Output of a DFT surrogate.

ML-G0W0 with spin-orbit coupling gives KRhIO6 (P312) an estimated bandgap of 2.0 eV.

ML-HSE gives BaGe2S3 (P21/m) an estimated bandgap of 2.1 eV.

ML-HSE predicts that C12H8F3N3O (P-1) has an estimated bandgap of 3.7 eV.

ML-HSE gives RbRaBr3 (Imma) an estimated bandgap of 5.2 eV.